Crystal & Space group & Case & Theory & Result \\
\hline
BaMgGa (11-23) & No. 166 & - & ML-DFT-r2SCAN & vacuum work function 2.68 eV \\
Ti2WO7 & No. 11 & temperature: 300 & ML-DFT-r2SCAN & isotope-pure κph at room temperature, averaged over directions (BTE, r2SCAN) 4.8 W m-1 K-1 \\